| Crystal | Symmetry | Case | Method | Remark | Result |
|---|---|---|---|---|---|
| double perovskite Sr2CaIrO6 | - | - | ML-r2SCAN and HSE06 | - | electronic part of the relative permittivity (ε_el) 4.82 |
| ordered Mg0.5Cd0.5S (11-20) surface | #160 | from the bulk band edges | ML-r2SCAN+rVV10 | - | IP 6.43 eV |
| Al0.75Ga0.25As0.875Sb0.125/GaAs, coherently strained to (001)-oriented GaAs | - | - | ML-HSE06+SOC | this method failed a lab check | valence band offset (Al0.75Ga0.25As0.875Sb0.125 relative to GaAs) -0.17 eV |
| PtGe/AlAs(110) interface | - | - | ML-r2SCAN meta-GGA | - | areal energy density of the interface 0.63 J/m^2 |
| LaGaO3/KTa0.25Nb0.75O3, coherently strained to (001)-oriented K0.5Na0.5NbO3 | - | - | an ML model of a dielectric-dependent hybrid+SOC | this method failed a lab check | valence band offset (LaGaO3 relative to KTa0.25Nb0.75O3) -0.06 eV |
| amorphous Ti51Zr42Sr7 oxide | - | - | ML-r2SCAN+rVV10 | a learned potential made the glass | tensile modulus 122 GPa |
| amorphous SiO2/HfO2 with a mixed-oxide dipole layer (50% Ba, 50% Mo) | - | - | ML-r2SCAN meta-GGA | a learned potential made the glass; this method failed a lab check; the HfO2 is largely crystalline | ΔV_th -0.851 V |
| NaHo9Ga16O38 (sodium holmium gallium oxide) | #6 | - | ML-r2SCAN meta-GGA | 4f levels left out | predicted band gap E_g 4.02 eV |
| a-(TiO2)0.561(Ta2O5)0.23(La2O3)0.209 | - | - | ML-r2SCAN meta-GGA | a learned potential made the glass | static dielectric constant 23.9 |
| AgAu5Si (silver gold silicide) | #123 | - | ML-r2SCAN meta-GGA | - | plasma energy 7.28 eV |
| a-Si0.78La0.22O1.569N0.214 | - | - | ML-r2SCAN+rVV10 | a learned potential made the glass | formation energy -2.90 eV atom⁻¹ |
| CsRb3YIn3Sn4Te12 | #1 | - | ML-r2SCAN meta-GGA | - | high-frequency dielectric constant ε_∞ (r2SCAN) 8.2 |
| NdY6InSe12 | P21/m | - | ML-r2SCAN meta-GGA | - | electronic part of the relative permittivity (ε_el) 7.46 |
| Li2V3O5 | P42/m | - | ML-HSE06 hybrid DFT | - | electronic part of the relative permittivity (ε_el) 7.08 |
| Ge0.62Si0.21Hf0.17Ox glass | - | - | ML-r2SCAN meta-GGA | a learned potential made the glass | static dielectric constant 6.80 |
| Hf3Zr7Ti3Ga2Ir3 | #1 | - | ML-r2SCAN meta-GGA | - | bulk resistivity at room temperature 144 μΩ·cm |
| AlGaSb (31.25% Al)/In0.6875Al0.3125As0.125P0.875, coherently strained to (110)-oriented InAs | - | - | ML-HSE06+SOC | this method failed a lab check | valence band offset (Al0.3125Ga0.6875Sb relative to In0.6875Al0.3125As0.125P0.875) 0.80 eV |
| Sb3O4F (110) surface | #9 | - | ML-r2SCAN meta-GGA | - | IP 5.95 eV |
| RbSb2F7 | #14 | neutral V_F center, F-rich | ML-r2SCAN meta-GGA | - | formation energy E_f 4.57 eV |
| AuSn5Te4 (gold tin telluride) | #139 | (001) facet | ML-r2SCAN meta-GGA | - | r2SCAN-calculated hydrogen adsorption energy ΔE_H 0.59 eV |
| HfNbO2 (hafnium niobium oxide) | #11 | - | ML-TASK | - | predicted band gap E_g 0.00 eV |
| a-Si0.96B0.04O0.681N0.866 | - | - | ML-r2SCAN+rVV10 | a learned potential made the glass | volumetric mass density 2.74 g/cm^3 |
| Li7AlNb2O10 (lithium aluminum niobium oxide) | #2 | - | ML-HSE06 hybrid DFT | - | predicted band gap E_g 5.17 eV |
| Ga16RhGe7O32 | #8 | - | ML-r2SCAN meta-GGA | - | K_0 72 GPa |
| Cs2NaCo(CN)6 | #225 | - | ML-r2SCAN meta-GGA | - | effective mass of holes 6.4 mₑ |
| Rh2Sb/InP(100) interface | - | - | ML-r2SCAN meta-GGA | - | areal energy density of the interface 0.25 J/m^2 |
| CdSTe (81.25% Te)/InAs, coherently strained to (001)-oriented CdTe | - | - | ML-HSE06+SOC | this method failed a lab check | conduction band offset (InAs relative to CdS0.1875Te0.8125) -0.91 eV |
| MoS2 (molybdenum sulfide) | #194 | N_S center, in the growth that favours it most | ML-r2SCAN with HSE06 band edges | further charges may be stable | E_form (E_F at midgap) 1.12 eV |
| a-As28Te72 (at.%) | - | - | ML-r2SCAN+rVV10 | a learned potential made the glass | volumetric mass density 5.51 g/cm^3 |
| B3O4F2 | #31 | - | ML-PBEsol+U | without LO-TO splitting | highest-frequency Γ mode without LO–TO splitting 1520 1/cm |
| CaY2Te4 (calcium yttrium telluride) | #10 | - | ML-r2SCAN meta-GGA | - | K_0 33.5 GPa |
| Cu3GaBiTe5 | Cc | - | ML-HSE06 hybrid DFT | - | predicted band gap E_g 0.00 eV |